Estimates, from a fitted model

# ML-estimated band gap [eV]; ML-estimated bulk modulus K [GPa]; ML-estimated thermal conductivity [W/(m K)]; ML-estimated Debye temperature [K]
Sr3Ta2V4ZnO19 = 2.66 77 1.72 370
K3NdCl5.97F0.03 = 6.06 17 1.03 190
Li₅AlS₀.₈Se₃.₂ = 3.65 37 2.10 330
NbFe0.94K0.06Sb = 0.46 140 8.3 350
Al₀.₀₅Ga₀.₉₅N = 3.43 200 48.3 630
ZnGaPO = 2.30 100 9.4 410
NaZn2GaO4 = 3.63 100 8.7 410
Sn₀.₇Ge₀.₃Sb₂Te₄ = 0.36 33 0.63 170